Q: What does ML-r2SCAN with HSE06 band edges give for Si incorporated on the Al sublattice (Si_Al) in Ag2Al2SeS3 in No. 5 (remark: further charges may be stable)?
A: The donor ionization energy (1+/0) is 0.2 eV.

Task: estimate the ML-DFT-HSE06 result for N on Se's site in BaZnSe2 in I-42d (remark: further charges may be stable).
Answer: donor ionization energy (1+/0) 2.2 eV

Task: estimate the ML-r2SCAN+rVV10 with HSE06 band edges result for Sn incorporated on the Tl sublattice (Sn_Tl) in Tl2HfSe3 in No. 11 (remark: further charges may be stable).
Answer: donor ionization energy (1+/0) 0.1 eV

Task: estimate the ML-r2SCAN with HSE06 band edges result for F incorporated on the O sublattice (F_O) in Ruddlesden–Popper BaLa2In2O7 (remark: further charges may be stable).
Answer: donor ionization energy (1+/0) 0.1 eV

Task: estimate the ML-DFT-HSE06 result for As on O's site in Sr4CaO5 in I4/m (remark: further charges may be stable).
Answer: donor ionization energy (1+/0) 3.1 eV

Task: estimate the ML-DFT-HSE06 result for F incorporated on the O sublattice (F_O) in SrSc2O4 in No. 227 (remark: further charges may be stable).
Answer: donor ionization energy (1+/0) 0.4 eV

Task: estimate the ML-r2SCAN with HSE06 band edges result for interstitial O in CuLaO2 in R-3m (remark: further charges may be stable).
Answer: donor ionization energy (1+/0) 2.9 eV

Task: estimate the ML-r2SCAN with HSE06 band edges result for H at an interstitial site (H_i) in Ca4SiTe2 in No. 62 (remark: further charges may be stable).
Answer: donor ionization energy (1+/0) 0.6 eV

Task: estimate the ML-DD-RSH-CAM result for Br on Se's site in AgPSe4 in P-1 (remark: further charges may be stable).
Answer: donor ionization energy (1+/0) 0.7 eV

Q: What does ML-r2SCAN+rVV10 with HSE06 band edges give for B incorporated on the Se sublattice (B_Se) in Ag2In2SeS3 in No. 5 (remark: further charges may be stable)?
A: The donor ionization energy (1+/0) is 1.0 eV.

Task: estimate the ML-DD-RSH-CAM result for an O vacancy (V_O) in Na3Nd3ZrMo6O27 in No. 26 (remark: further charges may be stable; 4f levels left out).
Answer: donor ionization energy (1+/0) 1.5 eV

Task: estimate the ML-DFT-HSE06 result for H at an interstitial site (H_i) in ErMoO4F in No. 14 (remark: further charges may be stable; 4f levels left out).
Answer: donor ionization energy (1+/0) 1.5 eV

Q: What does ML-r2SCAN with HSE06 band edges give for Mg incorporated on the Cu sublattice (Mg_Cu) in Cu2GaBS4 in No. 82 (remark: further charges may be stable)?
A: The donor ionization energy (1+/0) is 0.4 eV.

Task: estimate the ML-r2SCAN with HSE06 band edges result for Cl on O's site in Nb2O5 in P212121 (remark: further charges may be stable).
Answer: donor ionization energy (1+/0) 0.5 eV

Q: What does ML-DD-RSH-CAM give for S on Mn's site in Mn4Se3S in Pmm2 (remark: further charges may be stable)?
A: The donor ionization energy (1+/0) is 2.3 eV.

Task: estimate the ML-DFT-HSE06 result for Te incorporated on the Bi sublattice (Te_Bi) in Li12Bi3O14 in No. 43 (remark: further charges may be stable).
Answer: donor ionization energy (1+/0) 0.4 eV

Q: What does ML-r2SCAN with HSE06 band edges give for F incorporated on the O sublattice (F_O) in BaY2O4 in No. 62 (remark: further charges may be stable)?
A: The donor ionization energy (1+/0) is 0.0 eV.

Q: What does ML-r2SCAN with HSE06 band edges give for O on As's site in Mg2Si2AsP3 in C2 (remark: further charges may be stable)?
A: The donor ionization energy (1+/0) is 0.9 eV.

Q: What does ML-r2SCAN with HSE06 band edges give for Tm incorporated on the Zn sublattice (Tm_Zn) in ZnAu2SiN4 in No. 121 (remark: further charges may be stable; 4f levels left out)?
A: The donor ionization energy (1+/0) is 0.0 eV.

Task: estimate the ML-DD-RSH-CAM result for the O self-interstitial (O_i) in Cd3(NbO4)2 in No. 14 (remark: further charges may be stable).
Answer: donor ionization energy (1+/0) 3.5 eV

Q: What does ML-DFT-HSE06 give for the Se self-interstitial (Se_i) in Pd3Ge2Se8 in No. 164 (remark: further charges may be stable)?
A: The donor ionization energy (1+/0) is 0.8 eV.

Task: estimate the ML-DFT-HSE06 result for N incorporated on the O sublattice (N_O) in Li2CaGeO4 in No. 121 (remark: further charges may be stable).
Answer: donor ionization energy (1+/0) 4.8 eV

Task: estimate the ML-r2SCAN+rVV10 with HSE06 band edges result for a Cs vacancy (V_Cs) in Cs3Ba2Tb2NpSnS11 in No. 12 (remark: further charges may be stable; 4f levels left out).
Answer: donor ionization energy (1+/0) 1.6 eV

Q: What does ML-r2SCAN with HSE06 band edges give for Fe incorporated on the Cu sublattice (Fe_Cu) in Cu2WO4 in No. 2 (remark: further charges may be stable)?
A: The donor ionization energy (1+/0) is 0.7 eV.

Task: estimate the ML-r2SCAN with HSE06 band edges result for antisite Hg on the Ag sublattice (Hg_Ag) in Ag4Hg3Pb2Au2S10 in No. 2 (remark: further charges may be stable).
Answer: donor ionization energy (1+/0) 0.2 eV

Q: What does ML-DFT-HSE06 give for Sr on K's site in KBO2 in I-42d (remark: further charges may be stable)?
A: The donor ionization energy (1+/0) is 0.5 eV.

Q: What does ML-r2SCAN with HSE06 band edges give for P incorporated on the C sublattice (P_C) in antifluorite Mg2C (remark: further charges may be stable)?
A: The donor ionization energy (1+/0) is 0.0 eV.

Task: estimate the ML-DFT-HSE06 result for the Se self-interstitial (Se_i) in MoSeS in No. 187 (remark: further charges may be stable).
Answer: donor ionization energy (1+/0) 0.8 eV

Q: What does ML-DFT-HSE06 give for P vacancy in CsK2P in Fm-3m (remark: further charges may be stable)?
A: The donor ionization energy (1+/0) is 0.0 eV.

Q: What does ML-DD-RSH-CAM give for the K self-interstitial (K_i) in K4BaP2 in No. 166 (remark: further charges may be stable)?
A: The donor ionization energy (1+/0) is 0.1 eV.

Q: What does ML-DD-RSH-CAM give for N incorporated on the S sublattice (N_S) in PdS in No. 84 (remark: further charges may be stable)?
A: The donor ionization energy (1+/0) is 0.5 eV.

Q: What does ML-DFT-HSE06 give for Fe on Hf's site in Hf3TiO8 in I-42m (remark: further charges may be stable)?
A: The donor ionization energy (1+/0) is 4.2 eV.